Estimates for ideal, clean interfaces

Crystal; Functional; Remark; Work of separation [J/m²]
Pm-3m HoRh(110) on Fm-3m K2Te(110); ML-estimated r2SCAN+rVV10; this method failed a lab check: work of separation; 0.8
I4/mcm CuAl2(211) on Cmcm CaAg(010); ML-estimated r2SCAN+rVV10; -; 1.8